NdMoO4Br (P-1); ML-HSE06 (remark: 4f levels left out); predicted band gap 2.94 eV
glassy Se-Sb-Zn (18 at.% Sb and 12 at.% Zn, balance Se); ML-r²SCAN with HSE06's shift (remark: a learned potential made the glass; this method failed a lab check); predicted Tauc optical gap 1.23 eV
FSnCu2 (R-3m); ML-r2SCAN; formation energy per atom -0.57 eV atom⁻¹
C6H7BrO4 (P21); ML-HSE06; predicted band gap 5.15 eV